{"formula": "Cs2KSbCl6", "sg": "Fm-3m", "case": "(111) surface, from the bulk band edges", "xc": "ML-r²SCAN+rVV10", "VBM depth below vacuum [eV]": 4.92}
{"formula": "AlPt5Mn2", "sg": "I4/mmm, No. 139", "xc": "ML-r²SCAN", "ΔEf [eV/atom]": -0.75}
{"formula": "Gd3NbO7", "sg": "Pnma", "xc": "ML-r²SCAN", "ΔEf [eV/atom]": -3.56}
{"formula": "ZnNi3Sc2", "sg": "P-3m1, No. 164", "xc": "ML-r²SCAN", "incompressibility [GPa]": 128}
{"formula": "Ru(10-10) (P63/mmc)/PtS(101) (P42/mmc) stack", "xc": "ML-r²SCAN+rVV10 with HSE06 band edges", "remark": "this method failed a lab check", "Schottky barrier to the conduction band [eV]": 0.77}
{"formula": "amorphous Co82Mg18 oxide", "xc": "ML-r²SCAN with HSE06's shift", "remark": "a learned potential made the glass; this method failed a lab check", "estimated Eg (Tauc) [eV]": 3.67}
{"formula": "Pt2Cu", "sg": "Immm", "xc": "ML-GGA-PBEsol", "electron-phonon resistivity at 300 K [μΩ-cm]": 8.5}
{"formula": "Zr2CuAl5", "sg": "Pbam", "xc": "ML-r²SCAN", "ωp [eV]": 4.94}
{"formula": "Ti(0001) (P63/mmc)/B6As(0001) (R-3m) interface", "xc": "ML-r²SCAN+rVV10", "remark": "this method failed a lab check", "work of separation per unit area [J m⁻²]": 5.21}
{"formula": "P63mc MoN(10-10) on F-43m GaP(110)", "xc": "ML-r²SCAN+rVV10 with HSE06 band edges", "remark": "this method failed a lab check", "Schottky barrier to the conduction band [eV]": 1.04}
{"formula": "amorphous silicon tungsten oxide (Si0.65W0.35O2.35)", "xc": "ML-r²SCAN+rVV10", "remark": "a learned potential made the glass", "modulus of elasticity in tension [GPa]": 47.1}
{"formula": "(0001)-oriented Cd2CaP2 surface", "sg": "P-3m1, No. 164", "xc": "ML-r²SCAN+rVV10", "E_surf [J m⁻²]": 0.71}
{"formula": "Ru4YSi2", "sg": "P42/mnm, No. 136", "xc": "ML-r²SCAN", "ωp [eV]": 3.29}
{"formula": "NbMn2Te3", "sg": "P21/m, No. 11", "xc": "ML-r²SCAN+rVV10", "estimated VBM–CBM gap [eV]": 0.00}
{"formula": "C", "sg": "P63/mmc, No. 194", "case": "isolated Mn impurity", "xc": "ML-r²SCAN+rVV10", "solution energy relative to the elemental solute [eV]": 5.04}
{"formula": "largely disordered LaPd on HfO2, with 7 O/nm² at the interface", "xc": "ML-r²SCAN", "remark": "a learned potential made the glass", "W_sep (unrelaxed) [J m⁻²]": 3.56}
{"formula": "Ba3H2Si2O6", "sg": "P-3m1, No. 164", "xc": "ML-GW (G₀W₀@r²SCAN)", "estimated VBM–CBM gap [eV]": 7.02}
{"formula": "(131)-oriented Ag2Ga2ScCa surface", "sg": "Cmmm, No. 65", "xc": "ML-r²SCAN", "E_surf [J m⁻²]": 1.02}
{"formula": "a-S-Sb-Ge (39 at.% Sb and 7 at.% Ge, balance S)", "xc": "ML-r²SCAN with HSE06's shift", "remark": "a learned potential made the glass; this method failed a lab check", "estimated Eg (Tauc) [eV]": 1.37}
{"formula": "a-AlON (42.3 at.% Al, 46.2 at.% O and 11.5 at.% N)", "xc": "ML-r²SCAN", "remark": "a learned potential made the glass", "ΔEf [eV/atom]": -2.68}
{"formula": "In(001)/1L WSi2N4 contact", "xc": "ML-r²SCAN+rVV10 with HSE06 band edges", "remark": "this method failed a lab check", "Schottky barrier to the conduction band [eV]": 0.88}
{"formula": "(01-12)-oriented Rh3Pd7Al6Y4Gd3 surface", "sg": "P-3m1, No. 164", "xc": "ML-r²SCAN", "E_surf [J m⁻²]": 1.37}
{"formula": "SnSr2GeSe4", "sg": "P2/m, No. 10", "xc": "ML-r²SCAN+rVV10", "effective mass (holes) [m_0]": 0.62}
{"formula": "BeZr6O14", "sg": "Fdd2", "xc": "ML-r²SCAN+rVV10", "electron effective mass m* [m_0]": 7.3}